Approximate values from a learned model for real and hypothetical materials (not first-principles results).

When Mn<sub>2</sub>Bi<sub>2</sub>O<sub>3</sub>Se<sub>2</sub> (#139) is calculated with ML-r2SCAN and PBEsol+U, the refractive index is 3.49.